Formula, Symmetry, Method, Optical anisotropy Δn (589 nm)
C14H10SrN12O2, C2/c, ML-r2SCAN+rVV10 shifted to the HSE06 gap, 0.42
MoNbAgO6, P-31c, ML-r2SCAN shifted to the HSE06 gap, 0.30
Sc2Ga3Al3B8O24, P1, ML-r2SCAN shifted to the HSE06 gap, 0.063
Sr-celsian (strontium aluminosilicate), C2/c, ML-r2SCAN shifted to the HSE06 gap, 0.0098
Na2Gd2Ti3O10, C2/c, ML-r2SCAN shifted to the HSE06 gap, 0.058
PaCo2Rb2Se4, C2/m, ML-r2SCAN+rVV10 shifted to the HSE06 gap, 1.01
CaUO6PF, P-42m, ML-r2SCAN shifted to the HSE06 gap, 0.082
ponomarevite (Cu4K4OCl10), -, ML-r2SCAN shifted to the HSE06 gap, 0.133
Ga3LiRb4AsF17, R3, ML-r2SCAN shifted to the HSE06 gap, 0.0080
P2H6Mg2F8, P-1, ML-r2SCAN+rVV10 shifted to the HSE06 gap, 0.025
Fe4O10Se3, P42/nmc, ML-r2SCAN shifted to the HSE06 gap, 0.117
BiLi2Se3, P-1, ML-r2SCAN shifted to the HSE06 gap, 0.99
barium molybdate (BaMoO4), C2/m, ML-r2SCAN shifted to the HSE06 gap, 0.057
In2Cr3Al4Sc3Se6S12, C2/c, ML-r2SCAN shifted to the HSE06 gap, 0.150
Na3TlV2O8, C2/m, ML-r2SCAN shifted to the HSE06 gap, 0.091
Bi2AgS3Cl, P21/m, ML-r2SCAN shifted to the HSE06 gap, 0.72
Sn6TaOF15, Cc, ML-r2SCAN shifted to the HSE06 gap, 0.051
Bi4LuLaSe9, Fmm2, ML-r2SCAN+rVV10 shifted to the HSE06 gap, 0.42
Ca3Tl2O6, Pbam, ML-r2SCAN shifted to the HSE06 gap, 0.093
FeFrSe2, C2/c, ML-r2SCAN+rVV10 shifted to the HSE06 gap, 0.47
V(PdF4)2, C2/m, ML-r2SCAN+U+rVV10 shifted to the HSE06 gap, 0.68
K5CuSe4S4, P-42m, ML-r2SCAN+rVV10 shifted to the HSE06 gap, 0.64
C14H42BaN4O16, C2, ML-r2SCAN+rVV10 shifted to the HSE06 gap, 0.055
Cu5Al3Be10Sb2Te20, Pmn21, ML-r2SCAN+rVV10 shifted to the HSE06 gap, 0.241